Estimated by a model fitted to DFT

monoclinic HfO2 (P21/c), I on O's site next to Lu on Hf's site / estimated hybrid DFT (HSE06) (remark: shallow levels aren't counted) / transition level above valence band (+2/0) 1.4 eV
SiC (F-43m), S migration by the interstitial mechanism, 3C, charge -2 / estimated hybrid DFT (HSE06) / migration barrier 1.92 eV
w-AlN, pair made of manganese in an interstitial position and arsenic incorporated on the nitrogen sublattice / surrogate hybrid DFT (HSE06) / binding energy (positive if they attract) (As_N(+1) + Mn_i(+2) → As_N–Mn_i(+3)) 0.41 eV